ML-HSE06 predicts that melt-quenched amorphous germanium-selenium-sulfur (18 at.% Ge, 71 at.% Se and 11 at.% S) (remark: a learned potential made the glass) has a predicted gap without tail states of 2.4 eV.
ML-r2SCAN gives a-SiO2/a-HfO2 (oxide layer: 75% Ta + 25% Sc) (remark: a learned potential made the glass; this method failed a lab check; the HfO2 is largely crystalline) a threshold shift of -0.12 V.
ML-PBEsol gives YCo4Zn (space group F-43m, No. 216) a shear modulus of 39 GPa.
ML-r2SCAN predicts that MgCuSi2As4 (space group I-4) has a formation energy of -0.2 eV per atom.